Predictions of a model fitted to DFT for known or invented materials.

With ML-HSE06+SOC, we obtain for the Hg0.3125Mg0.6875Se0.1875Te0.8125/CdMgTe (Cd fraction 0.8125) heterojunction on GaSb(110) (remark: this method failed a lab check) a conduction band lineup (second layer measured from the first layer) of 0.21 eV.